Q: What does ML-r²SCAN give for a Ni3Ge/c-BN(110) Schottky contact?
A: The areal energy density of the interface is 3.79 J m⁻².